Estimates from a network trained on simulations for materials that may not exist (not first-principles results):

1. a-Al0.93Ge0.07O1.53: ML-r2SCAN+rVV10 (remark: a learned potential made the glass) ΔEf -3.09 eV per atom
2. a-In0.35Nb0.2Te0.12S0.33: ML-r2SCAN+rVV10 (remark: a learned potential made the glass) ΔEf -0.45 eV per atom
3. a-Ag0.07Si0.27S0.66: ML-r2SCAN+rVV10 (remark: a learned potential made the glass) ΔEf -0.49 eV per atom
4. amorphous silicon phosphorus calcium oxynitride (P/(Si+P+Ca) = 0.3, Ca/(Si+P+Ca) = 0.07, N/(N+O) = 0.44): ML-r2SCAN+rVV10 (remark: a learned potential made the glass) ΔEf -1.94 eV per atom
5. Co0.67Nb0.06P0.27 amorphous alloy: ML-r2SCAN (remark: a learned potential made the glass) ΔEf -0.24 eV per atom
6. amorphous Zn47Si30W23 oxide: ML-r2SCAN+rVV10 (remark: a learned potential made the glass) ΔEf -2.25 eV per atom
7. a-Al0.64Ta0.21Zr0.11Si0.04O1.785: ML-r2SCAN+rVV10 (remark: a learned potential made the glass) ΔEf -3.20 eV per atom
8. a-Al0.6Hf0.3Nb0.1O1.75: ML-r2SCAN+rVV10 (remark: a learned potential made the glass) ΔEf -3.34 eV per atom
9. amorphous niobium silicon aluminum oxynitride (Si/(Nb+Si+Al) = 0.05, Al/(Nb+Si+Al) = 0.03, N/(N+O) = 0.46): ML-r2SCAN+rVV10 (remark: a learned potential made the glass) ΔEf -2.05 eV per atom
10. amorphous Si85Cd15 oxide: ML-r2SCAN+rVV10 (remark: a learned potential made the glass) ΔEf -2.78 eV per atom
11. amorphous silicon yttrium hafnium oxynitride (Y/(Si+Y+Hf) = 0.19, Hf/(Si+Y+Hf) = 0.17, N/(N+O) = 0.2): ML-r2SCAN+rVV10 (remark: a learned potential made the glass) ΔEf -2.84 eV per atom
12. a-Zr0.4Bi0.37Ti0.23O1.815: ML-r2SCAN+rVV10 (remark: a learned potential made the glass) ΔEf -2.80 eV per atom
13. a-Al0.74Mg0.17Ge0.09O1.46: ML-r2SCAN+rVV10 (remark: a learned potential made the glass) ΔEf -3.02 eV per atom
14. amorphous Ge51Ti25Nb20Fe4 oxide: ML-r2SCAN+rVV10 (remark: a learned potential made the glass) ΔEf -2.35 eV per atom
15. amorphous C43Si32H10N15 at 1.963 g/cm³: ML-r2SCAN+rVV10 (remark: a learned potential made the glass) ΔEf 0.12 eV per atom
16. a-In0.1Ge0.16Te0.74: ML-r2SCAN+rVV10 (remark: a learned potential made the glass) ΔEf -0.01 eV per atom